Estimates for ideal, clean interfaces

With estimated r2SCAN+rVV10, we obtain for a cubic ruthenium aluminide (100)/fcc silver(110) stack a work of interfacial separation of 2.86 J/m². Calculations on a cubic rhodium silicide (110)/tetragonal zinc silicon arsenide (110) stack with estimated r2SCAN+rVV10 (remark: this method failed a lab check: work of separation) yield a work of interfacial separation of 1.41 J/m². Calculations on an α-Pa(101)/tetragonal Nb5Ge3(101) stack with estimated r2SCAN+rVV10 yield a work of interfacial separation of 3.71 J/m². Calculations on a hexagonal Ta5N6(0001)/monoclinic zinc metasilicate (100) stack with estimated r2SCAN+rVV10 (remark: this method failed a lab check: work of separation) yield a work of interfacial separation of 3.58 J/m². Calculations on a fcc silver(111)/orthorhombic Li2PdO2(001) stack with estimated r2SCAN+rVV10 (remark: this method failed a lab check: work of separation) yield a work of interfacial separation of 0.62 J/m². With estimated r2SCAN+rVV10, we obtain for a bcc tungsten(110)/hexagonal lithium arsenide (10-10) stack (remark: this method failed a lab check: work of separation) a work of interfacial separation of 1.45 J/m². Calculations on a cubic lanthanum(111)/chalcopyrite magnesium germanium phosphide (110) stack with estimated r2SCAN+rVV10 (remark: this method failed a lab check: work of separation) yield a work of interfacial separation of 2.44 J/m². Calculations on P63/mmc K3As(10-10) on Fm-3m Li2O(111) with estimated r2SCAN+rVV10 yield a work of interfacial separation of 0.18 J/m². Calculations on Fm-3m ZrN(100) on P63/mmc Sr(10-11) with estimated r2SCAN+rVV10 yield a work of interfacial separation of 1.04 J/m². With estimated r2SCAN+rVV10, we obtain for Pmn21 Cu2HgSiSe4(010) on Fm-3m SnTe(111) a work of interfacial separation of 0.32 J/m². Calculations on a hexagonal molybdenum diselenide (0001)/rhombohedral copper aluminum oxide (01-12) stack with estimated r2SCAN+rVV10 yield a work of interfacial separation of 0.46 J/m². With estimated r2SCAN+rVV10, we obtain for ruthenium(0001)/beryllium aluminate (100) (remark: this method failed a lab check: a work of adhesion's change between two substrates) a work of separation (WoS) of 1.69 J/m². With estimated r2SCAN+rVV10, we obtain for a cubic SiC2N4(100)/rhombohedral molybdenum disulfide (0001) stack a work of interfacial separation of 0.25 J/m². Calculations on a hexagonal Hf5Ge3(10-11)/fcc lead(111) stack with estimated r2SCAN+rVV10 yield a work of interfacial separation of 2 J/m². With estimated r2SCAN+rVV10, we obtain for a ferroelectric orthorhombic hafnium oxide (110)/orthorhombic barium magnesium fluoride (010) stack a work of interfacial separation of 1.14 J/m². Calculations on P-31m Ta2N(10-10) on Pm-3m TlCl(110) with estimated r2SCAN+rVV10 (remark: this method failed a lab check: work of separation) yield a work of interfacial separation of 1.45 J/m².